Crystal, Symmetry, Case, Method, Remark, Result
"ZnSe/In0.125Ga0.875As0.6875P0.3125, (001) orientation, at the in-plane lattice constant of GaAs", -, -, ML-HSE06+SOC, this method failed a lab check, conduction band lineup (second layer measured from the first layer) -0.1 eV
AlPSe4, I222, -, ML-HSE06, -, predicted band gap 2.3 eV
Y8PSe3S4, R-3m, (10-17)-oriented surface, ML-r²SCAN, -, workfunction 2.6 eV
a-GeSbSe (atomic ratio Ge:Sb:Se = 37:28:35), -, -, ML-r²SCAN+rVV10, a learned potential made the glass, Young's modulus (Y) 33 GPa
Sr3Bi3ClO6F2, Cmce, -, ML-rev-vdW-DF2, -, E_form -2.4 eV/atom
AlSi3N, Cc, -, ML-HSE06 with spin-orbit coupling, -, predicted band gap 1.1 eV
"a-Bi–Sr–O (25.7 at.% Bi, 17.9 at.% Sr and 56.4 at.% O)", -, -, ML-r²SCAN+rVV10, a learned potential made the glass, formation energy E_f -1.9 eV/atom
BaSr2Mg6O9, P-42m, "neutral oxygen vacancy, at the O-rich extreme", ML-r²SCAN, -, defect formation energy 6.4 eV
BaGeBi2B2, Cmcm, (110)-oriented surface, ML-r²SCAN+rVV10, -, surface energy γ 0.5 J/m2
ordered Cs0.5Rb0.5PbCl3, P1, temperature: 300 K, ML-r²SCAN+U+rVV10, -, κ_L (isotopically pure) 0.5 W/mK
BaY3ScSe7, P21/c, -, ML-r²SCAN+rVV10, -, incompressibility 51 GPa
Rb8Ga7TcO16(OH)4, P21/m, -, ML-HSE06, -, predicted band gap 2.5 eV
amorphous Si91N9 oxide, -, -, ML-r²SCAN, a learned potential made the glass, DC dielectric constant 4.0
CuAs2O6, C2/c, -, ML-r²SCAN, -, CBM effective mass 6 m_0
KCu2NbSe4, Ama2, -, ML-DD-r²SCANH with spin-orbit coupling, -, predicted band gap 2.6 eV
CdS0.4375Se0.3125Te0.25/AlAs0.1875Sb0.8125 on ZnTe(001), -, -, ML-HSE06+SOC, this method failed a lab check, conduction band lineup (second layer measured from the first layer) 1.1 eV
Na3In2FePo6, Pna21, -, ML-r²SCAN, -, "κ_L (avg., isotopically pure, 300 K, r2SCAN-BTE) 0.4 W/mK"
amorphous As25Ga13Te62, -, -, ML-r²SCAN+rVV10, a learned potential made the glass, Young's modulus (Y) 21 GPa
Dy9As3Pd6Se22, C2/m, -, ML-r²SCAN+rVV10, -, E_form -1.3 eV/atom
PdIrPt, P4mm, -, ML-r²SCAN, -, incompressibility 270 GPa
I-42d CdSnP2(100) with a P63/mmc MoTe2(0001) overlayer, -, -, ML-r²SCAN+rVV10 with HSE06 band edges, -, valence band lineup (film measured from the substrate) 0.1 eV
"a-Ba–Si–Al–O–N (16.9 at.% Ba, 16 at.% Si, 11.5 at.% Al, 34.5 at.% O and 21.1 at.% N)", -, -, ML-r²SCAN+rVV10, a learned potential made the glass, Young's modulus (Y) 76 GPa
Rh2WGe, I4/mmm, (112) surface, ML-RPBE, -, S adsorption energy (RPBE) -1.8 eV
Sc2IrO5, R-3m, (01-15)-oriented surface, ML-r²SCAN, -, IP 4.9 eV